Crystal  Symmetry  System  Functional  Remark  Result
Cs2Zn3SiP4  Ibam  (001) surface  ML-r2SCAN meta-GGA  -  ionization energy 1.38 eV
Ca-Y-Al compound CaY4Al2  P4_2/mnm  (2 1 1) face  ML-RPBE  -  energy of chlorine adsorption with the revised Perdew–Burke–Ernzerhof (RPBE) functional -3.05 eV
rhombohedral KErS2(10-14) on palmierite-type Ba3V2O8(0001), lattice match 2  -  -  ML-r²SCAN+rVV10  this method failed a lab check  work of separation per unit area 0.57 J/m²
copper zinc indium sulfide (CuZn2InS4)  Pmn2_1  (0 1 0) face  ML-r²SCAN+rVV10  -  surface energy σ 0.53 J/m²